rhombohedral LaAlO3(01-12) with a cubic KMgF3(100) overlayer / ML-r2SCAN+rVV10 (remark: this method failed a lab check) / ideal work of separation: 1.35 J/m2
hexagonal BeO(11-20) with a monoclinic HfZrO4(001) [ferroelectric hafnia (100)] overlayer / ML-r2SCAN+rVV10 (remark: this method failed a lab check) / ideal work of separation: 2.18 J/m2
trigonal Te(10-10) with an orthorhombic PtGeSe(010) overlayer / ML-r2SCAN+rVV10 (remark: this method failed a lab check) / ideal work of separation: 0.48 J/m2
orthorhombic Zn2SnO4(101) [spinel (111)] with a cubic V(110) overlayer / ML-r2SCAN+rVV10 (remark: this method failed a lab check) / ideal work of separation: 2.90 J/m2